Predictions of a model fitted to DFT for known or invented materials (not calculations):

## β-Ga2O3/β-Al0.25Ga1.75O3 on β-Al0.5In0.25Ga1.25O3(010)
an ML model of a dielectric-dependent hybrid + spin-orbit coupling results
remark: this method failed a lab check
CBO (β-Al0.25Ga1.75O3 − β-Ga2O3): 0.23 eV

## Gd1 N4 O3 Si3 Y1 (space group No. 4)
ML-r2SCAN results
remark: without LO-TO splitting
highest phonon wavenumber at q = 0 (without LO–TO splitting): 1082 1/cm

## film of Bi(0001) on ZrSiO4(100) (zircon structure)
ML-r2SCAN+rVV10 with HSE06 band edges results
n-type SBH: 1.91 eV

## In2 La5 O15 Y3 (space group No. 2), at 300 K
ML-r2SCAN results
k_L (no isotope scattering): 3.4 W/m·K